ML-r²SCAN+U+rVV10 gives Mg<sub>6</sub>MnFeS<sub>4</sub>O<sub>4</sub> in #146 a predicted band gap of 2.02 eV.

ML-r²SCAN+rVV10 gives monolayer WSSe (S side down) on Ti2CCl2 an unrelaxed work of adhesion of 0.29 J/m^2.

ML-r²SCAN+rVV10 gives the (001) surface of La2SnS in I41/amd a work function Φ of 3.47 eV.

ML-r²SCAN+rVV10 predicts that monoclinic Cs₂ThBr₂Cl₄ in No. 12 has a hole eff. mass of 3.3 mₑ.

ML-RPBE predicts that a Hf<sub>3</sub>Ru<sub>2</sub>Ge<sub>3</sub>(010) slab in #63 has an E<sub>ads</sub> of OH (RPBE) of -1.29 eV.

ML-r²SCAN gives a neutral nickel monovacancy (V<sub>Ni</sub>) in Mn<sub>7</sub>Ni in #229 (Ni-rich) an E<sub>f</sub> of 1.97 eV.

ML-r²SCAN with hybrid band edges gives Si<sub>0.8</sub>Y<sub>0.2</sub>O<sub>1.9</sub>/1L WS<sub>2</sub> (remark: a learned potential made the glass; this method failed a lab check) a conduction-band offset ΔE<sub>c</sub> (Si<sub>0.8</sub>Y<sub>0.2</sub>O<sub>1.9</sub> minus WS<sub>2</sub>) of 2.47 eV.

an ML model of a dielectric-dependent hybrid + spin-orbit coupling gives the AgTaO<sub>3</sub>/PbZr<sub>0.75</sub>Hf<sub>0.25</sub>O<sub>3</sub> heterojunction, (001) orientation, at the in-plane lattice constant of NdScO<sub>3</sub> (remark: this method failed a lab check) a valence band offset ΔE<sub>v</sub> (positive if lower in PbZr<sub>0.75</sub>Hf<sub>0.25</sub>O<sub>3</sub>) of -0.20 eV.